formula & functional & density (d) [g/cm³] \\
\hline
a-Ta0.7Sc0.16Te0.14O2.27 & an ML model of a learned potential & 6.0 \\